Machine-learning estimates, not calculations

formula, space group, system, functional, pairing energy for Cd_Hf′′ + N_i^{••} -> (Cd_Hf–N_i)^{×} (> 0 is attractive) [eV]
monoclinic HfO2, P21/c, Cd on Hf's site next to interstitial N, surrogate HSE06, 1.83